Formula	Theory	Remark	Elastic modulus [GPa]
a-SiO₂–Y₂O₃–B₂O₃ (79.5 mol% SiO₂, 16.9 mol% Y₂O₃, 3.6 mol% B₂O₃)	ML-r²SCAN+rVV10	a learned potential made the glass	74
a-TeO₂–Bi₂O₃–SiO₂–HfO₂ (74.4 mol% TeO₂, 11.1 mol% Bi₂O₃, 7.8 mol% SiO₂, 6.7 mol% HfO₂)	ML-r²SCAN+rVV10	a learned potential made the glass	46.5
Nb₆₇Ti₁₃Sc₃B₁₇ metallic glass (at.%)	ML-r²SCAN	a learned potential made the glass; the modulus is about 15% above a fully relaxed glass's	126
a-Y₂O₃–GeO₂ (38.9 mol% Y₂O₃, 61.1 mol% GeO₂)	ML-r²SCAN+rVV10	a learned potential made the glass	98
amorphous Zr83Al17 oxide	ML-r²SCAN+rVV10	a learned potential made the glass	142
a-Cu₄₀Sb₃₇Te₂₀S₃ (at.%)	ML-r²SCAN+rVV10	a learned potential made the glass	36.2
amorphous Ta19N25Si44H12 at 2.571 g/cm³	ML-r²SCAN+rVV10	a learned potential made the glass	162
amorphous Zr73Hf16P11 oxide	ML-r²SCAN+rVV10	a learned potential made the glass	127
amorphous Mg42C48N10 at 2.856 g/cm³	ML-r²SCAN+rVV10	a learned potential made the glass	207
amorphous Ge41Sb38S21	ML-r²SCAN+rVV10	a learned potential made the glass	42.3
amorphous Si74Mg26 oxide	ML-r²SCAN+rVV10	a learned potential made the glass	75
Zr₄₈Y₂₈Au₁₅Pd₉ metallic glass (at.%)	ML-r²SCAN	a learned potential made the glass; the modulus is about 15% above a fully relaxed glass's	58